Formula & Space group & Functional & Result \\
\hline
ScLi4C5 & C2/c & ML-r2SCAN & plasma energy in r2SCAN 3.37 eV \\
NbNi$_4$Ti$_3$ & R$\bar{3}$m & ML-r2SCAN & plasma frequency 3.01 eV \\
Sc$_6$NiAl$_2$ & P$\bar{6}$2m & ML-r2SCAN & plasma frequency 2.90 eV \\
vanadium monocarbide & Fm$\bar{3}$m & ML-r2SCAN & plasma energy in r2SCAN 6.33 eV \\